ML estimates for possibly hypothetical materials:

ML-r²SCAN+rVV10 run on Rb2CePa2Se6 (C2/m) finished: estimated band-gap energy = 0.00 eV
ML-DFT (r2SCAN) run on Zr3Al2Sn3 (Cmcm, #63) finished: estimated band-gap energy = 0.00 eV